# A fitted model's guesses for known or invented materials

compound, space group, method, result
Tl2SiSe3, "P-1, No. 2", ML-r²SCAN+rVV10, "isotope-pure κ_ph at T = 300 K, averaged over directions (BTE, r2SCAN) 0.4 W m-1 K-1"
CeAlIn2Ag4Te8, P3, ML-r²SCAN, static dielectric constant κ 13